{"compound": "Cs₅InPb₈", "space_group": "R3̄m, rhombohedral", "system": "H interstitial (Hᵢ), in the growth environment that most promotes this defect", "method": "ML-r²SCAN+rVV10 with HSE06 band edges", "remark": "further charges may be stable", "formation energy with Fermi level at valence band top (charge -1) [eV]": 1.52}
{"compound": "yavapaiite-type BaO₈P₂Sn", "system": "Cl at the O position (ClO), in the growth environment that most promotes this defect", "method": "ML-r²SCAN with HSE06 band edges", "remark": "further charges may be stable", "formation energy with Fermi level at valence band top (charge -1) [eV]": 6.63}
{"compound": "BCu₂LiSe₄", "space_group": "I4̄, tetragonal", "system": "vacancy on the Se sublattice (VSe), in the growth environment that most promotes this defect", "method": "ML-r²SCAN with HSE06 band edges", "remark": "further charges may be stable", "formation energy with Fermi level at valence band top (charge -1) [eV]": 3.17}
{"compound": "K₂O₁₂P₄Sr", "space_group": "I4̄, tetragonal", "system": "H interstitial (Hᵢ), in the growth environment that most promotes this defect", "method": "ML-r²SCAN with HSE06 band edges", "remark": "further charges may be stable", "formation energy with Fermi level at valence band top (charge -1) [eV]": 6.50}
{"compound": "GeSe2", "space_group": "Fdd2", "system": "interstitial H, in the growth that favours it most", "method": "ML-r²SCAN+rVV10 with HSE06 band edges", "remark": "further charges may be stable", "formation energy with Fermi level at valence band top (charge -1) [eV]": 3.05}
{"compound": "As₂BaGe₂", "space_group": "P4₂mc, tetragonal", "system": "O at the As position (OAs), in the growth environment that most promotes this defect", "method": "ML-r²SCAN+rVV10 with HSE06 band edges", "remark": "further charges may be stable", "formation energy with Fermi level at valence band top (charge -1) [eV]": 2.36}
{"compound": "Cd₃SSe₂", "space_group": "Cc, monoclinic", "system": "S-on-Cd antisite defect (SCd), in the growth environment that most promotes this defect", "method": "ML-r²SCAN with HSE06 band edges", "remark": "further charges may be stable", "formation energy with Fermi level at valence band top (charge -1) [eV]": 3.62}
{"compound": "o-HfO₂", "space_group": "Pca2₁, orthorhombic", "system": "Ta at the Hf position (TaHf), in the growth environment that most promotes this defect", "method": "ML-r²SCAN with HSE06 band edges", "remark": "further charges may be stable", "formation energy with Fermi level at valence band top (charge -1) [eV]": 6.20}
{"compound": "H2Si2O3", "space_group": "Ccc2", "system": "Eu on H's site, in the growth that favours it most", "method": "ML-r²SCAN with HSE06 band edges", "remark": "further charges may be stable", "formation energy with Fermi level at valence band top (charge -1) [eV]": 9.26}
{"compound": "S₇SeSn₈Te₈", "space_group": "R3m, rhombohedral", "system": "S self-interstitial (Sᵢ), in the growth environment that most promotes this defect", "method": "ML-r²SCAN+rVV10 with HSE06 band edges", "remark": "further charges may be stable", "formation energy with Fermi level at valence band top (charge -1) [eV]": 2.49}
{"compound": "La₄O₁₃Si₃Sr", "space_group": "Cc, monoclinic", "system": "F at the O position (FO), in the growth environment that most promotes this defect", "method": "ML-r²SCAN with HSE06 band edges", "remark": "further charges may be stable", "formation energy with Fermi level at valence band top (charge -1) [eV]": 7.21}
{"compound": "Ba₂Bi₂Ca", "space_group": "Cmc2₁, orthorhombic", "system": "K at the Ba position (KBa), in the growth environment that most promotes this defect", "method": "ML-r²SCAN+rVV10 with HSE06 band edges", "remark": "further charges may be stable", "formation energy with Fermi level at valence band top (charge -1) [eV]": 1.43}
{"compound": "BaIn₂O₄", "space_group": "P2₁/m, monoclinic", "system": "Ni at the In position (NiIn), in the growth environment that most promotes this defect", "method": "ML-r²SCAN with HSE06 band edges", "remark": "further charges may be stable", "formation energy with Fermi level at valence band top (charge -1) [eV]": 2.74}
{"compound": "AgGa3As2Se2", "space_group": "P-4m2", "system": "Mg on Ga's site, in the growth that favours it most", "method": "ML-r²SCAN with HSE06 band edges", "remark": "further charges may be stable", "formation energy with Fermi level at valence band top (charge -1) [eV]": 1.38}
{"compound": "AlIn₂Sb₃", "space_group": "I4̄m2, tetragonal", "system": "Sn at the Sb position (SnSb), in the growth environment that most promotes this defect", "method": "ML-r²SCAN+rVV10 with HSE06 band edges", "remark": "further charges may be stable", "formation energy with Fermi level at valence band top (charge -1) [eV]": 0.78}
{"compound": "Mg₂P₂Se₆", "space_group": "R3̄, rhombohedral", "system": "F at the Se position (FSe), in the growth environment that most promotes this defect", "method": "ML-r²SCAN+rVV10 with HSE06 band edges", "remark": "further charges may be stable", "formation energy with Fermi level at valence band top (charge -1) [eV]": 2.59}
{"compound": "AgGaS₂", "space_group": "I4̄2d, tetragonal", "system": "Au at the S position (AuS), in the growth environment that most promotes this defect", "method": "ML-r²SCAN with HSE06 band edges", "remark": "further charges may be stable", "formation energy with Fermi level at valence band top (charge -1) [eV]": 3.35}
{"compound": "Se", "space_group": "P3121", "system": "Fe on Se's site, in the growth that favours it most", "method": "ML-r²SCAN+rVV10 with HSE06 band edges", "remark": "further charges may be stable", "formation energy with Fermi level at valence band top (charge -1) [eV]": 2.29}
{"compound": "AgCu2PSe4", "space_group": "Pmn21", "system": "Ag vacancy, in the growth that favours it most", "method": "ML-r²SCAN with HSE06 band edges", "remark": "further charges may be stable", "formation energy with Fermi level at valence band top (charge -1) [eV]": 0.37}
{"compound": "Mg2V2O7", "space_group": "C2/m", "system": "Mn on Mg's site, in the growth that favours it most", "method": "ML-r²SCAN with HSE06 band edges", "remark": "further charges may be stable", "formation energy with Fermi level at valence band top (charge -1) [eV]": 4.38}
{"compound": "GaLu₅S₉", "space_group": "P1̄, triclinic", "system": "H interstitial (Hᵢ), in the growth environment that most promotes this defect", "method": "ML-r²SCAN with HSE06 band edges", "remark": "further charges may be stable", "formation energy with Fermi level at valence band top (charge -1) [eV]": 3.79}
{"compound": "AlGe₃N₅", "space_group": "Pna2₁, orthorhombic", "system": "Si at the N position (SiN), in the growth environment that most promotes this defect", "method": "ML-r²SCAN with HSE06 band edges", "remark": "further charges may be stable", "formation energy with Fermi level at valence band top (charge -1) [eV]": 7.98}
{"compound": "Al₃CuSe₂Te₂", "space_group": "P4̄m2, tetragonal", "system": "vacancy on the Se sublattice (VSe), in the growth environment that most promotes this defect", "method": "ML-r²SCAN with HSE06 band edges", "remark": "further charges may be stable", "formation energy with Fermi level at valence band top (charge -1) [eV]": 3.54}
{"compound": "AuRbSe", "space_group": "Cmcm, orthorhombic", "system": "Ba at the Rb position (BaRb), in the growth environment that most promotes this defect", "method": "ML-r²SCAN+rVV10 with HSE06 band edges", "remark": "further charges may be stable", "formation energy with Fermi level at valence band top (charge -1) [eV]": 4.40}